Rough figures, taken from calculations and perturbed at random.

For C_Ge or C_Si at the Ge/Si0.25Ge0.75(001) heterointerface (areal density 1.59 × 10¹⁴ cm⁻²) (remark: the alloy is an ordered stand-in), the approximate r2SCAN E(Ge site, interior of Ge) − E(main interface site) is about 0.11 eV.
Checked the approximate r2SCAN energy difference ΔE (substitutional site in the 3rd Si atomic plane minus main interfacial site) for the Si0.75Ge0.25/Si(001) heterojunction with In on an interfacial Ge or Si site (areal density 1.69 × 10¹⁴ cm⁻²) (remark: the alloy is an ordered stand-in) and got 0.1 eV.
The approximate r2SCAN data give the interstitial energy in the germanium interior with respect to the main interface site for interstitial copper at the interface of GaAs grown on (001)-oriented germanium (areal density 1.55 × 10¹⁴ cm⁻²) (remark: another sort of site lies lower) as about 0.09 eV.
Approximate r2SCAN puts the relative energy for In-site substitution in the fourth In0.5Ga0.5P atomic layer (main interface site = 0) for Mn_Al, Mn_Ga or Mn_In at the In0.5Al0.5P/In0.5Ga0.5P(001) interface (areal density 1.55 × 10¹⁴ cm⁻²) at about 0.1 eV.
As for the Si0.75Ge0.25/Si(001) heterojunction with C on an interfacial Ge or Si site (areal density 1.69 × 10¹⁴ cm⁻²) (remark: the alloy is an ordered stand-in), the energy difference ΔE (substitutional site in the 2nd Si atomic plane minus main interfacial site) with approximate HSE06 comes out at 0.01 eV.
Using approximate r2SCAN, we find that the energy difference ΔE (substitutional site in the 2nd Ge atomic plane minus main interfacial site) for Bi_Ge or Bi_Si at the Ge/Si(111) interface (areal density 1.95 × 10¹⁴ cm⁻²) is 0.14 eV.
For C in place of Ge or Si at the interface of Si0.5Ge0.5 on Si(001) (1.69×10¹⁴ per cm²) (remark: the alloy is an ordered stand-in), the approximate r2SCAN energy difference ΔE for Si-site substitution in the first Si0.5Ge0.5 atomic layer, measured from the main interface site is about 0.03 eV.
The approximate HSE06 value of the relative energy (As site in bulk-like GaAs vs. main interface site) for Se incorporated on As or P sites at the In0.5Ga0.5P/GaAs(001) heterojunction interface (areal density 1.56 × 10¹⁴ cm⁻²) is 0.1 eV.
The value we adopt for the approximate r2SCAN relative energy (Ge site in bulk-like Si0.75Ge0.25 vs. main interface site) of the Si0.75Ge0.25/Si(110) heterojunction with C on an interfacial Ge or Si site (areal density 1.19 × 10¹⁴ cm⁻²) (remark: the alloy is an ordered stand-in) is about 0.1 eV.
For Sc incorporated on Al or Ga sites at the AlN/GaN(0001) heterojunction interface (areal density 2.85 × 10¹⁴ cm⁻²), we find the approximate r2SCAN E(Ga site, GaN atomic layer 3) − E(main interface site) to be 0.1 eV.
System: B incorporated on Al or Ga sites at the Al0.25Ga0.75N/GaN(0001) heterojunction interface (areal density 2.85 × 10¹⁴ cm⁻²); functional: approximate r2SCAN; relative energy (Ga site in bulk-like GaN vs. main interface site): about 0.07 eV.
Method: approximate r2SCAN; property: energy difference ΔE for In-site substitution in the first InP atomic layer, measured from the main interface site; structure: Zn incorporated on Al or In sites at the In0.5Al0.5As/InP(001) heterojunction interface (areal density 1.43 × 10¹⁴ cm⁻²); value: about 0.0 eV.
In approximate r2SCAN, the energy difference ΔE (substitutional site in the 2nd Si atomic plane minus main interfacial site) associated with the Si0.5Ge0.5/Si(111) heterojunction with As on an interfacial Ge or Si site (areal density 1.95 × 10¹⁴ cm⁻²) (remark: the alloy is an ordered stand-in) is 0.0 eV.
Estimated ΔE (main interface site → interstitial site in bulk GaAs) for F as an interstitial at the interface of Al0.5Ga0.5As on GaAs(001) (1.56×10¹⁴ per cm²) (approximate HSE06): about 0.91 eV.
